Approximate values from a learned model for materials that may not exist (not first-principles results).

According to ML-HSE06, interstitial Ca in CaCd2P2 [P-3m1] (remark: further charges may be stable) has a (0/+) level relative to the valence band maximum of 1.58 eV. According to ML-HSE06, a F-on-O substitution in ordered Mg0.125Zn0.875O [Cm] (remark: further charges may be stable) has a (0/+) level relative to the valence band maximum of 2.81 eV. At the ML-HSE06 level, a missing Ag atom in Zn4Ag8Sn3PbS16 [I-4] (remark: further charges may be stable) shows a (0/+) level relative to the valence band maximum of 0.13 eV. At the ML-DD-RSH-CAM level, a Zr-on-Y substitution in Y4Al2O9 [P2_1/c] (remark: further charges may be stable) shows a (0/+) level relative to the valence band maximum of 6.53 eV. According to ML-HSE06, a Tm-on-Ca substitution in CaMgSi [Pnma] (remark: further charges may be stable; 4f levels left out) has a (0/+) level relative to the valence band maximum of 0.28 eV. At the ML-HSE06 level, a F-on-O substitution in LaNbO4 [C2/c] (remark: further charges may be stable) shows a (0/+) level relative to the valence band maximum of 4.21 eV. According to ML-HSE06, the Cu interstitial in Ge [P6_3/mmc] (remark: further charges may be stable) has a (0/+) level relative to the valence band maximum of 0.48 eV. At the ML-r2SCAN with HSE06 band edges level, a Li-on-Ta antisite in Li6TaNbSe8 [Pca2_1] (remark: further charges may be stable) shows a (0/+) level relative to the valence band maximum of 0.86 eV. According to ML-r2SCAN with HSE06 band edges, a N-on-O substitution in YNbO4 [I4_1/a] (remark: further charges may be stable) has a (0/+) level relative to the valence band maximum of 1.95 eV. According to ML-HSE06, interstitial O in NaCoGeO4 [P2/m] (remark: further charges may be stable) has a (0/+) level relative to the valence band maximum of 1.04 eV. At the ML-r2SCAN+rVV10 with HSE06 band edges level, Zr on Tb's site in CsTbZnSe3 [Cmcm] (remark: further charges may be stable; 4f levels left out) shows a (0/+) level relative to the valence band maximum of 2.04 eV. According to ML-HSE06, a F-on-O substitution in La5O2NS4 [C2/m] (remark: further charges may be stable) has a (0/+) level relative to the valence band maximum of 2.19 eV. At the ML-r2SCAN with HSE06 band edges level, Se on As's site in ZnAs2 [P43212] (remark: further charges may be stable) shows a (0/+) level relative to the valence band maximum of 1.26 eV. At the ML-HSE06 level, a Cl-on-S substitution in Ca2P2S6 [P2_1/c] (remark: further charges may be stable) shows a (0/+) level relative to the valence band maximum of 2.15 eV. According to ML-HSE06, a N-on-S substitution in Ba2P2S6 [P2_1/c] (remark: further charges may be stable) has a (0/+) level relative to the valence band maximum of 0.82 eV. At the ML-HSE06 level, a Mg-on-Dy substitution in DyBi2O4I [P4/mmm] (remark: further charges may be stable; 4f levels left out) shows a (0/+) level relative to the valence band maximum of 0.01 eV.